Estimates, from a fitted model

# ML-estimated modulus of rigidity [GPa]; ML-estimated Vickers hardness [GPa]
Dy$_2$Pt$_2$O$_7$ 90 12.5